Approximate values: calculated results with some random noise added.

Method: approximate HSE06 with spin–orbit coupling; property: valence band offset ΔE_v (positive if lower in Zn0.4375Mg0.5625S0.5625Te0.4375); structure: ZnSe/Zn0.4375Mg0.5625S0.5625Te0.4375 on ZnSe(001); value: -0.37 eV.
We report the approximate HSE06 dopant energy on the Ge lattice site in the second Ge atomic layer from the interface, relative to the primary interface site for substitutional Tl on Ge or Si sites at the Si0.5Ge0.5/Ge(001) interface (2D concentration of 1.55×10¹⁴ atoms per cm²) (remark: the alloy is an ordered stand-in) as 0.0 eV.
Next is In0.5Al0.5As on In0.5Ga0.5As(001) with F incorporated interstitially at the interface (2D concentration of 1.44×10¹⁴ atoms per cm²), where approximate r²SCAN puts the interface segregation energy with respect to a bulk-like site in In0.5Al0.5As at about -0.1 eV.
For ferroelectric orthorhombic ZrO2(100)/SiO2(110) (I-42d), the approximate r2SCAN+rVV10 with HSE06 band edges conduction band offset ΔE_c (positive if lower in SiO2) is -1.12 eV.
For diffusion of the C_O-V_O complex in β-Ga2O3 (net charge 0), the approximate r²SCAN energy of the highest-lying transition state in which the impurity atom moves is about 1.92 eV.
Applied to the B2 TbMg(100)/monoclinic La2Si2O7(011) interface (remark: this method failed a lab check: a barrier's change between two metals on one substrate; 4f levels left out), approximate r2SCAN+rVV10 with HSE06 band edges gives the n-type Schottky barrier as 1.23 eV.
The value we adopt for the approximate HSE06 E_mig within the (0 0 1) plane of iron interstitial migration in wurtzite AlN (net charge 0, unpaired electrons: 2) (remark: 2 of the search's elastic bands or relaxations gave no result, which could hide a lower path) is about 0.4 eV.
Q: What is the approximate r²SCAN interface segregation energy with respect to a bulk-like site in In0.25Ga0.75As for O incorporated on the As sublattice at the In0.25Ga0.75As-on-GaAs(001) interface (2D concentration of 1.56×10¹⁴ atoms per cm²)? A: 0.04 eV.
In this work, the metastable (-1/-2) level's depth below the conduction band minimum for the magnesium-strontium pair (Mg_Hf–Sr_Hf) in ferroelectric orthorhombic HfO2 (remark: the host may rearrange around Mg_Hf–Sr_Hf(-2)) at the approximate HSE06 level is 5.4 eV.
For a system consisting of the SrHfO3–Sr0.5Ca0.5HfO3 heterointerface (substrate: Sr0.5Ca0.5HfO3(001)), the approximate dielectric-dependent hybrid with spin–orbit coupling valence band offset ΔE_v (positive if lower in Sr0.5Ca0.5HfO3) is about 0.0 eV.
This section concerns the phosphorus-titanium pair (P_S–Ti_Mo) in 2H-MoS2 (P63/mmc) (remark: P_S–Ti_Mo(-3) may not be converged), whose E(d = 5.08 Å) − E(nearest pair) for q = -3 (lowest found) in approximate r²SCAN is -0.70 eV.
The rigid work of separation that approximate r²SCAN assigns to CrIr deposited on a-HfO2 (remark: a learned potential made the glass) is about 2.8 J/m^2.
The short answer is that the approximate HSE06 with spin–orbit coupling valence band offset ΔE_v (positive if lower in Si) for the Si0.6875Ge0.3125–Si heterointerface (substrate: Si(110)) is about 0.00 eV.
In this work, the E(d = 3.92 Å) − E(nearest pair) for q = +1 (lowest found) for the fluorine-titanium pair (F_O–Ti_Hf) in monoclinic HfO2 at the approximate r²SCAN level is 0.18 eV.
In the case of C on O's site next to C on O's site in alpha-quartz SiO2 (P3221) (remark: C_O–C_O(-2) has rearranged away from the named sites), the E_b (isolated defects minus complex) for C_O^-1 + C_O^-1 ⇌ (C_O–C_O)^-2 from approximate r²SCAN is 1.9 eV.
In this work, the n-type Schottky barrier for Fm-3m Rh(100) on Fm-3m TmN(100) (remark: this method failed a lab check: a barrier's change between two metals on one substrate; 4f levels left out) at the approximate r2SCAN+rVV10 with HSE06 band edges level is 0.44 eV.
